crystal & method & remark & E_form [eV atom⁻¹] \\
\hline
amorphous Si78Zr22 oxynitride with 45% N & ML-r2SCAN+rVV10 & a learned potential made the glass & -2.16 \\
glassy As7Si23Te70 & ML-r2SCAN+rVV10 & a learned potential made the glass & 0.05 \\
glassy As13Sb12Te75 & ML-r2SCAN+rVV10 & a learned potential made the glass & 0.09 \\
amorphous Cu24Ge7Ag69 & ML-r2SCAN+rVV10 & a learned potential made the glass & 0.12 \\
glassy C0.37B0.28N0.23Si0.12 (density 2.542 g/cm³) & ML-r2SCAN+rVV10 & a learned potential made the glass & -0.15 \\
glassy Zn0.82W0.1Sn0.08O1.28 & ML-r2SCAN+rVV10 & a learned potential made the glass & -1.70 \\
glassy Hf0.79Mg0.15Zr0.06OxNy (N/(N+O) = 0.25) & ML-r2SCAN+rVV10 & a learned potential made the glass & -3.11 \\
glassy Te0.71La0.14Bi0.11Ta0.04O1.895 & ML-r2SCAN+rVV10 & a learned potential made the glass & -1.58 \\
glassy Hf0.71Zr0.29OxNy (N/(N+O) = 0.52) & ML-r2SCAN+rVV10 & a learned potential made the glass & -2.64 \\
glassy Li12Se80Si8 & ML-r2SCAN+rVV10 & a learned potential made the glass & -0.18 \\
glassy Si0.66Zn0.18Y0.13Na0.03O1.71 & ML-r2SCAN+rVV10 & a learned potential made the glass & -2.89 \\
glassy Ge32S25Te43 & ML-r2SCAN+rVV10 & a learned potential made the glass & -0.07 \\
glassy Si0.67La0.2B0.13OxNy (N/(N+O) = 0.23) & ML-r2SCAN+rVV10 & a learned potential made the glass & -2.61 \\
amorphous Fe59B26C15 & ML-r2SCAN & a learned potential made the glass & 0.14 \\
amorphous Sb33Na16Se51 & ML-r2SCAN+rVV10 & a learned potential made the glass & -0.32 \\
amorphous Zr94Y6 oxide & ML-r2SCAN+rVV10 & a learned potential made the glass & -3.68 \\
glassy C45Ca41H14 (density 2.335 g/cm³) & ML-r2SCAN+rVV10 & a learned potential made the glass & -0.16 \\
amorphous Cu69P20Zr9Mo2 & ML-r2SCAN & a learned potential made the glass & -0.19 \\
glassy Al0.65Nb0.19Si0.16O1.77 & ML-r2SCAN+rVV10 & a learned potential made the glass & -3.09 \\
glassy As0.4Se0.4S0.2 & ML-r2SCAN+rVV10 & a learned potential made the glass & -0.03 \\
glassy Bi11Sb25Te64 & ML-r2SCAN+rVV10 & a learned potential made the glass & -0.02 \\
amorphous Al82Si10Lu8 oxide & ML-r2SCAN+rVV10 & a learned potential made the glass & -3.25 \\
melt-quenched amorphous Sb39Sn9Ta52 & ML-r2SCAN+rVV10 & a learned potential made the glass & 0.09 \\
glassy Ta0.48Si0.34Hf0.18O2.24 & ML-r2SCAN+rVV10 & a learned potential made the glass & -3.10 \\
amorphous Si92Ge8 oxide & ML-r2SCAN+rVV10 & a learned potential made the glass & -2.87 \\
glassy In0.68Ta0.18Hf0.14O1.75 & ML-r2SCAN+rVV10 & a learned potential made the glass & -2.37 \\
glassy In0.88B0.12OxNy (N/(N+O) = 0.18) & ML-r2SCAN+rVV10 & a learned potential made the glass & -1.58 \\
amorphous Ge29As7Te64 & ML-r2SCAN+rVV10 & a learned potential made the glass & 0.07 \\
amorphous Co60La40 oxide & ML-r2SCAN+rVV10 & a learned potential made the glass & -2.59 \\
glassy B0.58Si0.32Ge0.1O1.71 & ML-r2SCAN+rVV10 & a learned potential made the glass & -2.59 \\
amorphous Ta63La37 oxide & ML-r2SCAN+rVV10 & a learned potential made the glass & -3.35 \\
glassy Sb18Se26Sn19Te37 & ML-r2SCAN+rVV10 & a learned potential made the glass & -0.14 \\